Estimated by a model fitted to DFT

* α-quartz SiO2, nearest-neighbour configuration of Na at an interstitial site and the As_Si substitutional defect: ML-predicted HSE06 energy lowering upon pairing, As_Si(-1) + Na_i(-1) → As_Si–Na_i(-2) 0.82 eV
* monoclinic HfO2 [P21/c], 1NN complex of In on the Hf sublattice with Cu at a site normally held by Hf: surrogate HSE06 complex binding energy, Cu_Hf(0) + In_Hf(-1) → Cu_Hf–In_Hf(-1) 0.64 eV